Estimates from a network trained on simulations (not first-principles results).

Q: What does ML-r²SCAN+rVV10 with HSE06 band edges give for the GaP (110)/SrMg2As2 (10-11) interface?
A: The VBM of GaP relative to SrMg2As2 is -0.46 eV.

Task: estimate the ML-r²SCAN+rVV10 with HSE06 band edges result for the Sn2S3 (001)/BaO (100) interface.
Answer: VBM of Sn2S3 relative to BaO -0.01 eV

Task: estimate the ML-r²SCAN+rVV10 with HSE06 band edges result for the CdTe (100)/SiC2N4 (100) interface.
Answer: VBM of CdTe relative to SiC2N4 1.51 eV

Q: What does ML-r²SCAN+rVV10 with HSE06 band edges give for I-42d ZnSiAs2(110) on F-43m AlP(110)?
A: The VBM of ZnSiAs2 relative to AlP is 1.04 eV.

Q: What does ML-r²SCAN+rVV10 with HSE06 band edges give for the Ba2HfS4 (001)/IrF3 (10-14) interface, fit 2?
A: The VBM of Ba2HfS4 relative to IrF3 is -0.43 eV.

Task: estimate the ML-r²SCAN+rVV10 with HSE06 band edges result for the Zn2SnO4 (001) [spinel (100)]/ErAuSn (100) interface (remark: 4f levels left out).
Answer: VBM of Zn2SnO4 relative to ErAuSn -3.03 eV

Task: estimate the ML-r²SCAN+rVV10 with HSE06 band edges result for the CuRhO2 (01-12)/CaF2 (111) interface.
Answer: VBM of CuRhO2 relative to CaF2 4.40 eV

Q: What does ML-r²SCAN+rVV10 with HSE06 band edges give for the RbSmO2 (10-14)/ZnGa2Se4 (001) interface (remark: 4f levels left out)?
A: The VBM of RbSmO2 relative to ZnGa2Se4 is -1.47 eV.

Q: What does ML-r²SCAN+rVV10 with HSE06 band edges give for the GaGeTe (0001)/AgInO2 (01-12) interface, fit 2?
A: The VBM of GaGeTe relative to AgInO2 is 1.17 eV.

Q: What does ML-r²SCAN+rVV10 with HSE06 band edges give for the PbI2 (0001) [4H polytype]/LiNbO3 (11-20) interface?
A: The VBM of PbI2 relative to LiNbO3 is 2.08 eV.

Q: What does ML-r²SCAN+rVV10 with HSE06 band edges give for the RbDyO2 (0001)/Ba2ZnN2 (101) interface, fit 3 (remark: 4f levels left out)?
A: The VBM of RbDyO2 relative to Ba2ZnN2 is -1.44 eV.

Task: estimate the ML-r²SCAN+rVV10 with HSE06 band edges result for the cubic LaAlO3 (100)/Cu2CdSnS4 (001) interface.
Answer: VBM of LaAlO3 relative to Cu2CdSnS4 -1.56 eV